These calculated values have been blurred a little, so none is exact

- 4H-SiC in P6_3mc, (P_Si–V_C) defect complex: approximate HSE06 association energy for (P_Si–V_C)⁺³ formed from P_Si⁺¹ + V_C⁺² (positive = bound) -1.01 eV
- HfO2 in Pca2_1, (La_Hf–N_O) defect complex: approximate HSE06 transition level (0/-2) below Ec 3.77 eV